Estimates, from a fitted model

# ML-estimated thermal conductivity κ [W/(m K)]; ML-estimated Debye temperature θ_D [kelvins]; ML-estimated elastic modulus [GPa]
TmPdSb: 3.04, 269, 120
Tl0.95Cs0.05SbSe2: 0.67, 144, 30
Cd3Fe2Ge3O12: 4.54, 456, 150
Rh4IrB: 40.3, 404, 330
Rb3Au2I6F3: 0.434, 114, 17
Tm0.99Sc0.01VO4: 7.1, 426, 150
NdAgTe2: 0.89, 185, 56
TlAg5Te3 (P4_2/mnm): 0.209, 133, 33
CuH6SeO7: 2.06, 358, 45
YbBe2Sb2: 5.1, 260, 80
TmAlRu: 15.7, 263, 130
Cd4Te3Pt3SeS6: 0.99, 197, 54
Sb2Te2.44Se0.56: 1.01, 170, 48
Cu3TaN3.9Se0.1: 6.2, 343, 120
ZrNi0.6Fe0.4Sb: 8.2, 380, 190
YAuSb: 1.95, 234, 100
Mg2Ge0.78Si0.22: 3.91, 495, 110
Cd2Sn: 37.8, 176, 43
TiGaSn: 11.9, 340, 140
HoEuO3: 4.06, 386, 180
LiLaSn2O6: 3.83, 482, 190
SbI2: 0.74, 119, 19
Dy6MnTe2: 1.28, 196, 80
BaAl2GeSe6: 0.69, 223, 48